Surrogate-model predictions

At the ML-estimated HSE06 level, a single Ca atom replacing Hf and the Ca_Hf substitutional defect side by side in monoclinic HfO2 (remark: shallow levels aren't counted) shows a -1/-2 level relative to the VBM of 1.1 eV.